# Predictions of a model fitted to DFT for real and hypothetical materials

formula  space group  functional  free-carrier plasma frequency [eV]
Ge3Nb4O12  Im-3, No. 204  ML-r²SCAN  1.77
Au2Zn4Sn  P42/mnm  ML-r²SCAN  5.95
Hf5PtIr4  P4/mmm, No. 123  ML-r²SCAN  5.90
Ti3GaSi2Ir3W3  P2, No. 3  ML-r²SCAN  2.16